Surrogate-model predictions for known or invented materials (not first-principles results):

Calculations on Ra8Sr4Bi3Rh3 (P4/mmm) with ML-r²SCAN yield an estimated VBM–CBM gap of 0.0 eV.
With ML-r2SCAN+rVV10, we obtain for Al2Se2Te (Cc) an estimated VBM–CBM gap of 2.1 eV.
With ML-r²SCAN, we obtain for InF3 (Pm-3m) an estimated VBM–CBM gap of 4.9 eV.
Calculations on CaAg2SiSe4 (I-42m) with ML-r2SCAN+rVV10 yield an estimated VBM–CBM gap of 1.0 eV.
With ML-r²SCAN, we obtain for Sr2AgSi3 (Pmm2) an estimated VBM–CBM gap of 0.0 eV.
Calculations on Fe3AgMo3O7 (P-3) with ML-r²SCAN yield an estimated VBM–CBM gap of 0.0 eV.
With ML-r2SCAN+U, we obtain for Pb3MgLa2O7 (P4mm) an estimated VBM–CBM gap of 1.3 eV.
With ML-PBEsol, we obtain for CPt (P-6m2) an estimated VBM–CBM gap of 0.0 eV.